ML-r2SCAN gives ZnP2N4 in I-42d a polaronic hole mass of 2.70 m_0.
ML-r2SCAN predicts that TiIrSb in Pban has a polaronic hole mass of 0.92 m_0.
ML-r²SCAN+rVV10 and r²SCAN gives RaNdAgTe3 in Cmcm a polaronic hole mass of 0.48 m_0.
ML-r2SCAN predicts that BaAg2ZrTe4 in I222 has a polaronic hole mass of 0.313 m_0.